Approximate values: calculated results with some random noise added.

Question: For a pair made of a vacant Ga site and Mg on the Ga site in cubic GaP (remark: Mg_Ga–v_Ga(-1) can rearrange into a lower defect; Mg_Ga–v_Ga can rearrange into a lower defect), what is the charge-state transition level (-/2-) referenced to the VBM in approximate r2SCAN meta-GGA? Answer: 0.67 eV.
At the approximate PBE0 level, the charge-state transition level (0/-) referenced to the VBM for a pair made of a vacant B site and Si on the B site in h-BN is 3.19 eV.
We consider Pt on Si's site next to Sn on Si's site in diamond cubic Si (Fd-3m), for which the approximate HSE06 hybrid DFT charge-state transition level (+/0) referenced to the VBM is about -0.09 eV.
With exchange and correlation described by approximate PBE0, the charge-state transition level (+/0) referenced to the VBM for a pair made of P on the Si site and Al on the Si site in O4 Si1 Zr1 (I41/amd) is about 0.64 eV.
The charge-state transition level (3-/4-) referenced to the VBM for W on the Hf site in polar orthorhombic HfO2 (Pca21) (remark: some electrons of W_Hf(-4) may be the host's own), according to approximate PBE0, is 5.88 eV.
Result for a pair made of Zr on the Ga site and Cl on the O site in monoclinic Ga2O3 (remark: the host may rearrange around Cl_O–Zr_Ga(0); at or just beyond a band edge in HSE06), approximate HSE06 hybrid DFT level, charge-state transition level (2+/0) referenced to the VBM: about 4.47 eV.
The charge-state transition level (+/-) referenced to the VBM obtained with approximate r2SCAN meta-GGA for a pair made of H at an interstitial site and Mg on the Zr site in monoclinic ZrO2 (P21/c) (remark: the host may rearrange around Mg_Zr–H_i(+1)) is 0.05 eV.
If approximate HSE06 hybrid DFT is used for C on O's site next to Cl on O's site in α-Al2O3 (R-3c), the resulting charge-state transition level (+/0) referenced to the VBM is 3.77 eV.
What does approximate HSE06 hybrid DFT give for the charge-state transition level (-/3-) referenced to the VBM of a vacancy of O next to a vacancy of O in cubic Y2O3 (Ia-3) (remark: at or just beyond a band edge in HSE06)? about 5.97 eV.
Next is Mg on Hf's site next to Sr on Hf's site in HfO2 (Pca21) (remark: the host may rearrange around Mg_Hf–Sr_Hf(0); the host may rearrange around Mg_Hf–Sr_Hf(-2)), where approximate PBE0 puts the charge-state transition level (0/2-) referenced to the VBM at about 1.50 eV.
Here the charge-state transition level (0/2-) referenced to the VBM for a pair made of Ti on the Hf site and Sr on the Hf site in ordered Hf0.5Zr0.5O2 (Pc, an ordered alloy) (remark: the host may rearrange around Sr_Hf–Ti_Hf(0)) is given by approximate HSE06 hybrid DFT as 1.1 eV.
Q: What is the approximate HSE06 hybrid DFT charge-state transition level (2+/0) referenced to the VBM for a pair made of a vacant As site and Si on the Ga site in cubic GaAs (remark: Si_Ga–v_As can rearrange into a lower defect)? A: 0.37 eV.
